Surrogate-model predictions

{"compound": "WS2(0001) [P63/mmc] grown on Li2O(111) [Fm-3m]", "method": "ML-r2SCAN+rVV10", "work of separation (WoS) [J m⁻²]": 0.38}
{"compound": "P6/mmm LaGa2(0001) on P-6m2 MoC(11-20)", "method": "ML-r2SCAN+rVV10", "work of separation (WoS) [J m⁻²]": 2.77}
{"compound": "NiAl(110) on NbSi2(11−21) (C40 structure)", "method": "ML-r2SCAN+rVV10", "remark": "this method has passed no lab check, and failed one on pairs that react", "interfacial cleavage energy [J m⁻²]": 3.09}
{"compound": "SrSn2As2(0001) [R-3m] grown on Ir(111) [Fm-3m]", "method": "ML-r2SCAN+rVV10", "work of separation (WoS) [J m⁻²]": 2.16}
{"compound": "Cu(110) [Fm-3m] grown on TiSe(10-10) [P63/mmc]", "method": "ML-r2SCAN+rVV10", "work of separation (WoS) [J m⁻²]": 1.51}
{"compound": "PaAs(100) [Fm-3m] grown on InSe(0001) [P63/mmc]", "method": "ML-r2SCAN+rVV10", "remark": "this method failed a lab check: work of separation", "work of separation (WoS) [J m⁻²]": 0.62}
{"compound": "P4/mmm MnIr(101) on P63/mmc SrAgP(10-10)", "method": "ML-r2SCAN+rVV10", "remark": "this method failed a lab check: work of separation", "work of separation (WoS) [J m⁻²]": 1.83}
{"compound": "Mo2C(010) [Pbcn] grown on Cu(100) [Fm-3m]", "method": "ML-r2SCAN+rVV10", "work of separation (WoS) [J m⁻²]": 3.59}
{"compound": "Sr2NI(11-20) [R-3m] grown on Ge(111) [Fd-3m]", "method": "ML-r2SCAN+rVV10", "work of separation (WoS) [J m⁻²]": 1.21}
{"compound": "LaCd(100) [Pm-3m] grown on KMgH3(100) [Pm-3m]", "method": "ML-r2SCAN+rVV10", "remark": "this method failed a lab check: work of separation", "work of separation (WoS) [J m⁻²]": 0.58}
{"compound": "Pm-3m MgAu(100) on Pm-3m MgAg(100)", "method": "ML-r2SCAN+rVV10", "work of separation (WoS) [J m⁻²]": 2.85}
{"compound": "MgAg(100) [Pm-3m] grown on Cu(111) [Fm-3m]", "method": "ML-r2SCAN+rVV10", "work of separation (WoS) [J m⁻²]": 2.33}
{"compound": "Zr2InN(10-10) [P63/mmc] grown on Dy(10-10) [P63/mmc]", "method": "ML-r2SCAN+rVV10", "work of separation (WoS) [J m⁻²]": 1.98}
{"compound": "Fm-3m Ag(110) on I4/mcm W5Si3(110)", "method": "ML-r2SCAN+rVV10", "work of separation (WoS) [J m⁻²]": 2.49}
{"compound": "P6/mmm NbAu2(11-20) on I4/mmm Ba4Sb2O(001)", "method": "ML-r2SCAN+rVV10", "remark": "this method failed a lab check: work of separation", "work of separation (WoS) [J m⁻²]": 1.45}
{"compound": "MoSi2(001) [I4/mmm] grown on Nb4N5(001) [I4/m]", "method": "ML-r2SCAN+rVV10", "work of separation (WoS) [J m⁻²]": 3.31}
{"compound": "TiSe2(0001) [P-3m1] grown on Cu2O(111) [Pn-3m]", "method": "ML-r2SCAN+rVV10", "remark": "this method failed a lab check: work of separation", "work of separation (WoS) [J m⁻²]": 0.76}
{"compound": "Zr(0001) on Hf-terminated SrHfO3(010) (orthorhombic perovskite structure)", "method": "ML-r2SCAN+rVV10", "remark": "this method failed a lab check: a work of adhesion's change between two substrates", "interfacial cleavage energy [J m⁻²]": 2}
{"compound": "Zr3Te(110) [I-4] grown on LiPb(01-12) [R-3m]", "method": "ML-r2SCAN+rVV10", "work of separation (WoS) [J m⁻²]": 2.23}
{"compound": "NiS(10-11) [R3m] grown on GdNbO4(010) [C2/c]", "method": "ML-r2SCAN+rVV10", "remark": "this method failed a lab check: work of separation", "work of separation (WoS) [J m⁻²]": 0.59}
{"compound": "Ag2F(01-11) [P-3m1] grown on Mo3B2(100) [P4/mbm]", "method": "ML-r2SCAN+rVV10", "work of separation (WoS) [J m⁻²]": 2.6}
{"compound": "Pt(001) on YB6(111) (calcium hexaboride structure)", "method": "ML-r2SCAN+rVV10", "remark": "this method has passed no lab check, and failed one on pairs that react", "interfacial cleavage energy [J m⁻²]": 3.63}
{"compound": "La(001) on LaInO3(010) (orthorhombic perovskite structure)", "method": "ML-r2SCAN+rVV10", "remark": "this method failed a lab check: a work of adhesion's change between two substrates", "interfacial cleavage energy [J m⁻²]": 3.94}
{"compound": "Mo3Al2C(100) [P4132] grown on TiAl(001) [P4/mmm]", "method": "ML-r2SCAN+rVV10", "work of separation (WoS) [J m⁻²]": 4.78}